To the reader: each result here is what a machine-learned model estimates the named functional would give, not a calculation or measurement. Some random noise has been added.

Surrogate r2SCAN puts the interfacial work of separation for an overlayer of Cr(110) on N-ended TaN(0001) (tungsten carbide structure) with 1.3e15 Mn atoms per square centimetre at the buried interface (remark: not checked against measurements) at 4.6 J/m2.
Note that the surrogate r2SCAN relaxed separation work (lower of the values for leaving the impurity on the film or on the substrate) for the Cu(001)/N-ended TaN(10-12) (tungsten carbide structure) stack with 8.0e14 O atoms per square centimetre between the layers (remark: not checked against measurements) is 1.01 J/m².
Within surrogate r2SCAN, the work of separation after relaxation for Ta(110) on Ti5Si3(10-10) (Mn5Si3 structure) with 0.90 ML of C between them (remark: not checked against measurements) comes to 2.99 J/m2.
We report the surrogate r2SCAN interfacial work of separation for a layer of Mg(0001) on a substrate of YSi(010) (CrB structure) with 12.2 atoms/nm² of Cl sandwiched between them (remark: not checked against measurements) as about 0.6 J/m2.
Going by surrogate r2SCAN+rVV10, the relaxed film-substrate work of separation for the In(101)/rhombohedral MoB2-type MoB2(10-14) boundary decorated with a sheet density of 9.6e14 Ti atoms per cm² (remark: this method has passed no lab check, and failed one on pairs that react) should be 3.2 J/m2.
Going by surrogate r2SCAN+rVV10, the work of separation for RuAl(110) deposited over 0.17 ML of B on ruthenium diboride-type RuB2(210) (remark: this method has passed no lab check, and failed one on pairs that react) should be 3.6 J/m2.
Method: surrogate r2SCAN+rVV10; property: relaxed separation energy per unit area; structure: the Rh(001)/zircon-type ZrSiO4(101) junction incorporating C at a dose of 7.6e14 cm^-2 (remark: this method failed a lab check: a work of adhesion's change between two substrates); value: 1.5 J/m².
We consider Ru(0001) on fluorite-type SrF2(111) with S at 0.56 monolayer coverage between them (remark: this method failed a lab check: a work of adhesion's change between two substrates), for which the surrogate r2SCAN+rVV10 interfacial work of separation is 0.5 J/m2.
Density functional theory with surrogate r2SCAN+rVV10 puts the relaxed film-substrate work of separation for Nb(110) deposited over a sheet density of 3.8e14 N atoms per cm² on FeB-type HfSi(210) (remark: this method has passed no lab check, and failed one on pairs that react) at 3.4 J/m2.
The surrogate r2SCAN result for the relaxed film-substrate work of separation of corundum-type Ga2O3(11-20) covered first with 9.1 atoms/nm² of O and then with Rh(001) (remark: not checked against measurements) is about 0.61 J/m2.
Result for a layer of Cr(110) on a substrate of NbN(001) (rock salt structure) with 6.9 atoms of B per square nanometre sandwiched between them (remark: this method has passed no lab check, and failed one on pairs that react), surrogate r2SCAN+rVV10 level, relaxed adhesion energy (work per area to split the interface, minimized over which surface keeps the impurity): about 3.6 J/m2.
The surrogate r2SCAN number for the relaxed work of separation (cost per unit area of detaching the film, with the impurity on the more favourable face) of Ir(001) bonded to rock salt-type TiN(001) with a sheet density of 8.7e14 B atoms per cm² in between (remark: not checked against measurements) is about 1.7 J/m2.
Turning to an interface holding Al at a dose of 1.0e15 cm^-2 between Nb(110) and Ta2C(01-11) (anti-CdI2 structure) (remark: this method has passed no lab check, and failed one on pairs that react), the surrogate r2SCAN+rVV10 relaxed film-substrate work of separation amounts to about 3.5 J/m2.
For the relaxed adhesion energy (work per area to split the interface, minimized over which surface keeps the impurity) of Re(0001) in contact with MnP-type PdSi(011) across an interface containing a sheet density of 8.3e14 Si atoms per cm² (remark: this method has passed no lab check, and failed one on pairs that react), surrogate r2SCAN+rVV10 yields 2.79 J/m2.
